Surrogate-model predictions

polar orthorhombic HfO2, Cu occupying one Hf site paired with a single Sc atom replacing Hf at nearest-neighbour distance / ML-estimated HSE06 (remark: shallow levels aren't counted) / -1/-2 level, VBM-referenced 1.43 eV
theta-Al2O3, extra, interstitial Cr atom next to an extra, interstitial N atom / ML-estimated HSE06 (remark: shallow levels aren't counted) / energy of the +3/+2 transition above the valence band top 0.77 eV
diamond cubic Si (Fd-3m), interstitial Co next to interstitial N / ML-HSE06 (remark: shallow levels aren't counted) / transition level for +1/0 relative to the VBM 0.19 eV